Estimated by a model fitted to DFT

Q: What does surrogate r2SCAN+rVV10 give for the orthorhombic ScGe2(010)/α-CaF2(110) interface (remark: this method failed a lab check: work of separation)?
A: The work of separation W_sep is 1.2 J/m^2.